Neural-network predictions.

[ML-r2SCAN meta-GGA] Rb2Mg3O4 in C2/c, monoclinic, at 300 K: isotopically pure lattice thermal conductivity = 4 W/m-K
[ML-HSE06 hybrid DFT] PuAuGa in P63mc: predicted bandgap energy = 0.0 eV
[ML-RPBE] BaNbSnIr2 (110) surface in Immm, orthorhombic: RPBE E_ad(CH3) = 0.5 eV
[ML-r2SCAN meta-GGA] Ba2InTcO6 (102) surface in P-4, tetragonal: work function φ = 3.9 eV
[ML-r2SCAN meta-GGA] Li2Ba3Sr3Ca2B6N12 in R-3m, (10-10) surface: surface energy σ = 1.0 J m⁻²
[ML-r2SCAN meta-GGA] Rh in Fm-3m, dilute S solute: E_sol relative to the pure solute element = 1.1 eV
[ML-r2SCAN meta-GGA] Cu(H) alloy at 700 K: grain boundary segregation free energy = -0.2 eV
[ML-r2SCAN+rVV10 with HSE06 band edges] film of cubic scandium trialuminide (110) on cubic nickel oxide (100) (remark: this method failed a lab check): n-type barrier height = 2.2 eV
[ML-r2SCAN+rVV10] Sr2Be2Al2O7 in R-3m (remark: without LO-TO splitting): highest-frequency Γ mode without LO–TO splitting = 1056 cm-1
[ML-r2SCAN meta-GGA] LaFeSi2 (10-13) surface in P-3m1, trigonal: surface energy σ = 1.2 J m⁻²
[ML-HSE06 hybrid DFT] Ag2BeSnS4 in I-4, tetragonal, cobalt-for-tin substitution (Co_Sn) (remark: further charges may be stable): (0/−1) defect level above the top of the valence band = 0.4 eV
[ML-r2SCAN meta-GGA] NaAlS2 in I4_1/amd, tetragonal: ε_∞ (r2SCAN) = 4.8
[ML-r2SCAN with HSE06 band edges] silicon(100) with a PdBi2 overlayer (remark: this method failed a lab check): n-type barrier height = 0.6 eV
[ML-r2SCAN meta-GGA] elemental antimony in Fm-3m, cubic, dilute Ir dopant: E_sol relative to the pure solute element = 0.1 eV
[ML-r2SCAN with HSE06 band edges] Mg2Te3O8 in P63mc, Te vacancy (remark: further charges may be stable): (0/−1) defect level above the top of the valence band = 1.7 eV
[ML-HSE06 hybrid DFT] NH4CsF2 in Pnma, orthorhombic, calcium-for-cesium substitution (Ca_Cs) (remark: further charges may be stable): (+1/0) defect level above the top of the valence band = 7.5 eV